Rough figures, taken from calculations and perturbed at random

Task: estimate the approximate HSE06 result for a Ba-on-Hf substitution adjacent to an Al-on-Hf substitution in monoclinic HfO2 in #14 (remark: the host may rearrange around Al_Hf–Ba_Hf(0); the host may rearrange around Al_Hf–Ba_Hf(-1)).
Answer: charge-state transition level (0/1−) referenced to the VBM 1.29 eV